A fitted model's guesses for materials that may not exist (not simulated directly)

Compound & Symmetry & Case & Functional & Result \\
\hline
Cu3Sb(VO4)4 & Pm & - & ML-DFT-r2SCAN & distance to the next valence band of its spin 0.189 eV \\
Cs$_{2}$Co$_{3}$S$_{4}$ & Ibam & at a temperature of 300 K & ML-DFT-r2SCAN & four phonon percent of heat carrying phonons scattering 11.9 \\